# Learned estimates of DFT results for possibly hypothetical materials

We ran ML-r2SCAN+rVV10 with HSE06 band edges on a Pt2Si(100) (I4/mmm)/HfZrO4(001) (P21) [ferroelectric hafnia (100)] Schottky contact (remark: this method failed a lab check) and found that its electron barrier is 1.71 eV.

We ran ML-r2SCAN+rVV10 with HSE06 band edges on a NbN(10-10) (P-6m2)/Cs2HgO2(001) (I4/mmm) Schottky contact (remark: this method failed a lab check) and found that its electron barrier is 2.76 eV.

We ran ML-r2SCAN+rVV10 with HSE06 band edges on a ThN(111) (Fm-3m)/BaTiO3(100) (Amm2) Schottky contact (remark: this method failed a lab check) and found that its electron barrier is 0.23 eV.

We ran ML-r2SCAN+rVV10 with HSE06 band edges on an Ir(100) (Fm-3m)/Li2AgSb(110) (F-43m) Schottky contact (remark: this method failed a lab check) and found that its electron barrier is 0.80 eV.

When a TaB2(0001) (P6/mmm)/RbSmS2(0001) (R-3m) Schottky contact is calculated with ML-r2SCAN+rVV10 with HSE06 band edges (remark: this method failed a lab check; 4f levels left out), the electron barrier is 2.91 eV.

We ran ML-r2SCAN+rVV10 with HSE06 band edges on a Ni2Ge(100) (Pnma)/InP(111)B (F-43m) Schottky contact (remark: this method failed a lab check) and found that its electron barrier is 0.53 eV.

When a LaSn3(110) (Pm-3m)/SrTiO3(110) (Pm-3m) Schottky contact is calculated with ML-r2SCAN+rVV10 with HSE06 band edges (remark: this method failed a lab check), the electron barrier is 0.10 eV.

We ran ML-r2SCAN+rVV10 with HSE06 band edges on a Ta2Se(001) (P4/nmm)/CdS(110) (F-43m) Schottky contact (remark: this method failed a lab check) and found that its electron barrier is -0.15 eV.

We ran ML-r2SCAN+rVV10 with HSE06 band edges on a NbP(001) (I41md)/Cs2ZrCl6(110) (Fm-3m) Schottky contact (remark: this method failed a lab check) and found that its electron barrier is 0.62 eV.

When a Co(0001) (P63/mmc)/SrH2(100) (Pnma) Schottky contact is calculated with ML-r2SCAN+rVV10 with HSE06 band edges (remark: this method failed a lab check), the electron barrier is 1.30 eV.

We ran ML-r2SCAN+rVV10 with HSE06 band edges on a Ti5Se4(110) (I4/m)/LaLuO3(001) (Pnma) Schottky contact, lattice match 4 (remark: this method failed a lab check) and found that its electron barrier is 2.73 eV.

We ran ML-r2SCAN+rVV10 with HSE06 band edges on a TiH2(101) (I4/mmm)/BaZrO3(100) (Pm-3m) Schottky contact (remark: this method failed a lab check) and found that its electron barrier is 0.96 eV.

We ran ML-r2SCAN+rVV10 with HSE06 band edges on a Dy(10-10) (P63/mmc)/B4C(010) (Cm) Schottky contact (remark: this method failed a lab check; 4f levels left out) and found that its electron barrier is 2.13 eV.

We ran ML-r2SCAN+rVV10 with HSE06 band edges on a Mg(10-11) (P63/mmc)/SrTa4O11(10-12) (P6322) Schottky contact (remark: this method failed a lab check) and found that its electron barrier is 0.55 eV.

When Fm-3m Rh(100) on Fm-3m ZrO2(110) is calculated with ML-r2SCAN+rVV10 with HSE06 band edges (remark: this method failed a lab check), the electron barrier is 1.98 eV.

We ran ML-r2SCAN+rVV10 with HSE06 band edges on a HfSi(001) (Pnma)/WO2(0001) (P63/mmc) Schottky contact (remark: this method failed a lab check) and found that its electron barrier is 0.46 eV.

We ran ML-r2SCAN+rVV10 with HSE06 band edges on a TiN(100) (Fm-3m)/Ba2CaWO6(112) (I4/m) Schottky contact (remark: this method failed a lab check) and found that its electron barrier is 0.30 eV.

When Fm-3m Pd(111) on P42/mnm MgF2(100), fit 2 is calculated with ML-r2SCAN+rVV10 with HSE06 band edges (remark: this method failed a lab check), the electron barrier is 3.31 eV.

When Cmcm ScSi(010) on F-43m GaN(110) is calculated with ML-r2SCAN+rVV10 with HSE06 band edges (remark: this method failed a lab check), the electron barrier is 0.80 eV.

We ran ML-r2SCAN+rVV10 with HSE06 band edges on Fm-3m Pd(111) on R-3 MgTiO3(0001) (remark: this method failed a lab check) and found that its electron barrier is 2.21 eV.

When R-3m PdCoO2(0001) on P-62m CaAgP(10-10) is calculated with ML-r2SCAN+rVV10 with HSE06 band edges (remark: this method failed a lab check), the electron barrier is 0.09 eV.

When P63/mmc VP(10-10) on Pm-3m BaSnO3(100) is calculated with ML-r2SCAN+rVV10 with HSE06 band edges (remark: this method failed a lab check), the electron barrier is -0.35 eV.

We ran ML-r2SCAN+rVV10 with HSE06 band edges on a TmTl(110) (Pm-3m)/GaP(111)B (F-43m) Schottky contact (remark: this method failed a lab check; 4f levels left out) and found that its electron barrier is 1.24 eV.

We ran ML-r2SCAN+rVV10 with HSE06 band edges on a TiSi2(010) (Cmcm)/DyNiSb(110) (F-43m) Schottky contact (remark: this method failed a lab check; 4f levels left out) and found that its electron barrier is 0.16 eV.

When P63/mmc Nd(0001) on P4/nmm Bi2OS2(001) is calculated with ML-r2SCAN+rVV10 with HSE06 band edges (remark: this method failed a lab check; 4f levels left out), the electron barrier is -0.42 eV.

When a TbHg(110) (Pm-3m)/ThS2(001) (Pnma) Schottky contact, lattice match 2 is calculated with ML-r2SCAN+rVV10 with HSE06 band edges (remark: this method failed a lab check; 4f levels left out), the electron barrier is -0.14 eV.

When a Co(100) (Fm-3m)/TiP2S6(100) (Fdd2) Schottky contact is calculated with ML-r2SCAN+rVV10 with HSE06 band edges (remark: this method failed a lab check), the electron barrier is 0.77 eV.

We ran ML-r2SCAN+rVV10 with HSE06 band edges on a MgPd(100) (Pm-3m)/RbBr(100) (Fm-3m) Schottky contact (remark: this method failed a lab check) and found that its electron barrier is 1.51 eV.

When a CoSi2(111) (Fm-3m)/SrP(10-10) (P-62m) Schottky contact is calculated with ML-r2SCAN+rVV10 with HSE06 band edges (remark: this method failed a lab check), the electron barrier is 0.39 eV.

When Cmcm ScGe2(021) on Pbcm PbO(100) is calculated with ML-r2SCAN+rVV10 with HSE06 band edges (remark: this method failed a lab check), the electron barrier is 1.51 eV.

When a ZrC(100) (Fm-3m)/MgO(100) (Fm-3m) Schottky contact is calculated with ML-r2SCAN+rVV10 with HSE06 band edges (remark: this method failed a lab check), the electron barrier is 3.52 eV.

We ran ML-r2SCAN+rVV10 with HSE06 band edges on P63/mcm Ti5Si3(0001) on R3m InGaZnO4(11-20) (remark: this method failed a lab check) and found that its electron barrier is -0.14 eV.